A fitted model's guesses (not simulated directly)

ML-r²SCAN gives glassy 41.8Al2O3–42.6HfO2–15.6TeO2 (mol%) (remark: a learned potential made the glass) a static relative permittivity ε_r of 12.7.
ML-r²SCAN gives V_{Sc}^× in ScTi4Sb8 [R-3m, no. 166] (Sc-rich limit) a defect formation enthalpy ΔH_f of 2.74 eV.
ML-r2SCAN, quasi-harmonic to first order gives ScAuY [P63mc, no. 186] an α_V/3 at 300 K (r2SCAN) of 10.9 ppm/°C.
ML-r2SCAN+rVV10 gives the AgMg(110)/A-type sesquioxide-structured lanthanum oxide (0001) interface (remark: this method failed a lab check) a reversible work per unit area to separate the interface into two free surfaces of 0.90 J/m2.